Approximate values: calculated results with some random noise added.

The approximate DFT-r2SCAN segregation energy per defect for a (10-15) grain boundary in Ru with S for its roomy atom is -1.16 eV.
Note on the Σ19(331) GB of Ir decorated with O in interstice 1: segregation energy per defect with approximate r²SCAN (VASP, on a learned potential's structure, cutoff ev: 450, mesh ang: 32) is about -1.1 eV.
For a Σ19(116) grain boundary in W with Cl for its roomy atom, the segregation energy per defect expected from approximate r²SCAN (Ansatz, on a learned potential's structure, mesh ang: 24, spin orbit: True) is about -3.3 eV.
Here the segregation energy per defect for the Σ17(530) GB of Cu with O inserted in cavity 1 is given by approximate r²SCAN (VASP, on a learned potential's structure, cutoff ev: 450, mesh ang: 32) as -1.00 eV.
Question: For a (10-12) grain boundary in Ru with O in hole 1 and O in hole 2, what is the segregation energy per defect in approximate DFT-r2SCAN? Answer: about -1.71 eV.
The segregation energy per defect that approximate DFT-r2SCAN assigns to a Σ27(115) grain boundary in Cu with C in hole 1 and S for its roomy atom and its tight atom taken out is about -0.92 eV.
Property: segregation energy per defect; system: a Σ9(114) grain boundary in Mo, second form, with its roomy atom taken out and its tight atom taken out; approximate LDA (VASP, on a learned potential's structure, mesh ang: 45) value: about -2.99 eV.
Question: For a Σ = 13 (134) copper grain boundary with S inserted into interstice 1, what is the segregation energy per defect in approximate DFT-r2SCAN? Answer: -0.6 eV.
System: a Σ5(310) grain boundary in copper with sulfur segregated to interstitial site 1; functional: approximate r²SCAN (VASP, on a learned potential's structure, coarse mesh); segregation energy per defect: about -0.72 eV.
Approximate r²SCAN (Ansatz, on a learned potential's structure, mesh ang: 32) puts the segregation energy per defect for the Ru (10-15) GB with C_i (site 1) + C_i (site 2) + O_Ru (tight site) at -1.0 eV.
For a 3-fold supercell of the Σ11(113) copper boundary with S on the compressed lattice site and C at both the expanded lattice site and interstitial position 1, approximate HSE06 (VASP, on a learned potential's structure, coarse mesh) gives the segregation energy per defect as about -0.4 eV.
The approximate r²SCAN (Ansatz, on a learned potential's structure, mesh ang: 32) functional places the segregation energy per defect for a (20-23) GB in Ru with interstitial C at site 3, S substituting for Ru at the expanded site and the Ru atom at the compressed site removed at -1.6 eV.
We consider a 3-fold supercell of the molybdenum Σ3(112) grain boundary containing interstitial carbon at position 2, for which the approximate r²SCAN (VASP, on a learned potential's structure, cutoff ev: 450, mesh ang: 32, semicore: True) segregation energy per defect is about -1.4 eV.
Within the approximate LDA (VASP, on a learned potential's structure, mesh ang: 21) approximation, the segregation energy per defect for a Σ17(223) grain boundary in Ir with H in hole 2 and C in hole 3 and N for its roomy atom and P for its tight atom takes the value -0.97 eV.
For the segregation energy per defect for a Σ3(111) grain boundary in Cu with substitutional O at the tight site (7-fold supercell), the approximate r²SCAN (Ansatz, on a learned potential's structure, coarse mesh) value is about 0.57 eV.
In approximate DFT-r2SCAN, the segregation energy per defect associated with a Σ3(111) twin boundary in Cu with O occupying interstitial position 2 is about 0.24 eV.
